Properties predicted by machine learning for real and hypothetical materials:

## Ag3Y(CO3)3 in #40
ML-r²SCAN results
maximum phonon frequency: 1611 cm-1

## SrRh2Sn2 in #139
ML-r²SCAN results
maximum phonon frequency: 216 cm-1

## Ga4Co3As2 in P2/m
ML-r²SCAN results
maximum phonon frequency: 321 cm-1

## CaBaO2 in #33
ML-r²SCAN results
maximum phonon frequency: 544 cm-1

## Cs2RbSb2Br9 in #164
ML-r2SCAN+rVV10 results
maximum phonon frequency: 216 cm-1

## Zr2Sc6Ge4O21 in #14
ML-r2SCAN+rVV10 results
maximum phonon frequency: 881 cm-1

## Ba2HgSi2O7 in #15
ML-r²SCAN results
maximum phonon frequency: 1061 cm-1

## Li3BaP2 in #164
ML-r²SCAN results
maximum phonon frequency: 457 cm-1

## PtAl2 in #225
ML-r²SCAN results
maximum phonon frequency: 331 cm-1

## Y2TaO4(PO4) in #1
ML-r²SCAN results
maximum phonon frequency: 1137 cm-1

## NdMgAsO in #129
ML-r²SCAN results
maximum phonon frequency: 557 cm-1

## TaOCl4 in #87
ML-r2SCAN+rVV10 results
maximum phonon frequency: 834 cm-1